Within ML-r²SCAN, the (112) surface of LaGeSe3 (P21/c) is found to have an ionization potential of 5.52 eV. amorphous Ti50Ni34Pd16 (at.%) was studied in ML-r²SCAN (remark: a learned potential made the glass), where its dens. equals 7.06 g/cm3. Ti on Ta's site in Sr2TaN3 (C2/c) (in the growth that favours it most) was studied in ML-r2SCAN with HSE06 band edges (remark: further charges may be stable), where its E_form (EF at midgap) equals 0.28 eV. Within ML-HSE06, Y2GaCo (No. 99) is found to have a predicted VBM–CBM gap of 0.00 eV. SrCaSn (No. 62) was studied in ML-r2SCAN+rVV10, where its isotopically pure average lattice thermal conductivity at 300 K (r2SCAN, BTE) equals 2.17 W/(m K). Within ML-HSE06 + spin-orbit coupling, an In0.3125Ga0.6875As0.75Sb0.25/AlAsP (43.75% P) heterostructure grown on AlP0.5Sb0.5(001) (remark: this method failed a lab check) is found to have a barrier height for electrons going from In0.3125Ga0.6875As0.75Sb0.25 to AlAs0.5625P0.4375 of 0.20 eV. Ti2Zn6Ge3 (No. 189) was studied in ML-r²SCAN, where its formation energy equals -0.15 eV per atom. Within ML-r²SCAN, AgZn2Ga3 (No. 70) is found to have a formation energy of 0.08 eV per atom. Within ML-r2SCAN+rVV10, amorphous (SiO2)0.639(La2O3)0.197(B2O3)0.163 (remark: a learned potential made the glass) is found to have a dens. of 3.70 g/cm3. Within ML-r²SCAN, Al2SbP (No. 122) (at 300 K) is found to have a lattice thermal conductivity without isotope scattering of 34 W/(m K). Hf2TcRu (No. 225) was studied in ML-r²SCAN, where its formation energy equals -0.68 eV per atom. a (001)-oriented Al4Te3S surface (No. 10) was studied in ML-r2SCAN+rVV10, where its ionization potential equals 5.24 eV. monolayer HfS2 on Pt3Sn(111) was studied in ML-r2SCAN+rVV10 with HSE06 band edges (remark: this method failed a lab check), where its electron Schottky barrier equals 0.44 eV. Within ML-r²SCAN, a dilute Ru solute in Ag (Fm-3m) is found to have a solution enthalpy referenced to the pure solute element of 2.03 eV. Within ML-r²SCAN, a neutral Ho vacancy in HoMnGe (Pnma) (Ho-rich) is found to have a defect formation energy of 3.16 eV. Within ML-r²SCAN, MgLiIn4 (No. 140) is found to have a bulk modulus K of 40.2 GPa. Within ML-r²SCAN, the (510) surface of Y6AgS4 (C2/m) is found to have a DFT-r2SCAN adsorption energy of atomic hydrogen of -0.95 eV. a ZrGe contact to InP (100) was studied in ML-r²SCAN, where its interfacial energy per unit area (γ_int) equals 0.18 J m⁻². LiF (100) (Fm-3m) grown on TiS2 (0001) (P-3m1) was studied in ML-r2SCAN+rVV10 with HSE06 band edges, where its barrier height for holes going from LiF to TiS2 equals -3.23 eV. SrMg2As2 (10-11) (P-3m1) grown on Dy2O3 (110) (Ia-3) was studied in ML-r2SCAN+rVV10 with HSE06 band edges (remark: 4f levels left out), where its barrier height for holes going from SrMg2As2 to Dy2O3 equals 3.15 eV. Within ML-r²SCAN, Cd2GeS4 (No. 82) is found to have a static dielectric constant κ of 9.3. a Pt2Si contact to α-Ga2O3 (0001) was studied in ML-r2SCAN with HSE06 band edges (remark: this method failed a lab check), where its electron Schottky barrier equals 0.91 eV. Within ML-r2SCAN+U and HSE06, NiZn2F6 (No. 13) is found to have an ε∞ of 2.35. Within ML-r²SCAN, Ag8Se7SO8F24 (No. 186) is found to have an effective hole mass of 13.4 mₑ.